Surrogate-model predictions

{"compound": "Ta(110) [Im-3m]/Ag(100) [Fm-3m] stack", "method": "ML-estimated r2SCAN+rVV10", "separation work [J/m2]": 3.05}